Machine-learning estimates, not calculations

surrogate hybrid DFT (HSE06) gives the (K(i) + Si(Mo)) complex in 2H-MoS2 (P6_3/mmc) an E_b for Si(Mo) (q = -2) + K(i) (q = +1) ⇌ (Si(Mo)-K(i)) (q = -1) (positive means attraction) of 1.13 eV. estimated hybrid DFT (HSE06) predicts that the (H(i) + Cl(i)) complex in wurtzite AlN has an E_b for neutral defects (positive means attraction) of 2.55 eV.